Machine-learning estimates for real and hypothetical materials (not first-principles results).

Ag5SbS4(010) (Cmc21)/titanium dioxide (110) (P42/mnm) | ML-r²SCAN+rVV10 with HSE06 band edges | barrier height for holes going from the film to the substrate: 2.04 eV
amorphous W68Ti17N15 | ML-r²SCAN (remark: a learned potential made the glass; the modulus is about 15% above a fully relaxed glass's) | Young's modulus (Y): 221 GPa